Compound, Functional, Density (d) [g/cm3]
amorphous As32Si15Se53, an ML model of a learned potential, 3.7
amorphous Si0.56Y0.31Ta0.13Ox, an ML model of a learned potential, 3.9
amorphous Sb80Sc20 oxide, an ML model of a learned potential, 4.3
amorphous titanium tellurium oxynitride (Ti0.51Te0.49O1.021N0.653), an ML model of a learned potential, 4.7
amorphous La59Si26Y15 oxide, an ML model of a learned potential, 5.3
amorphous S0.77Si0.13Ga0.1, an ML model of a learned potential, 2.1
amorphous silicon lanthanum oxynitride (Si0.86La0.14O1.654N0.184), an ML model of a learned potential, 2.9
amorphous As74Y16Al10 oxide, an ML model of a learned potential, 3.8
amorphous Si0.41Al0.39Mg0.2Ox, an ML model of a learned potential, 2.6
amorphous Sb80Sc20 oxynitride with 22% N, an ML model of a learned potential, 5.0
amorphous Te0.79Al0.21Ox, an ML model of a learned potential, 4.4
amorphous Si90Ti5Al5 oxide, an ML model of a learned potential, 2.2